Machine-learning estimates, not calculations

estimated HSE06 gives the nearest-neighbour pair of a single Cl atom replacing O and Sr substituting for Ce in ceria (CeO2) (space group Fm-3m) (remark: shallow levels aren't counted) a CBM-referenced depth of ε(+3/+1) of 2.98 eV.